Estimates from a network trained on simulations

NH4CuPO4·H2O [Pmn2_1] by ML-r²SCAN+U => shear modulus 23.3 GPa